According to ML-r2SCANh, Ca6 Ge1 O8 in Fm-3m (remark: without LO-TO splitting) has an ω_max(Γ) of 548 cm-1. According to ML-r2SCAN+rVV10, C8H6O5Pb in P2_1/c has a predicted electronic band gap of 3.40 eV. At the ML-r2SCAN meta-GGA level, Y0.39Si0.23Mg0.2La0.18O1.515 glass (remark: a learned potential made the glass) shows an E_form of -3.43 eV atom⁻¹. According to ML-r2SCAN meta-GGA, Ge1 N4 W2 in Pnma has a predicted electronic band gap of 0.00 eV.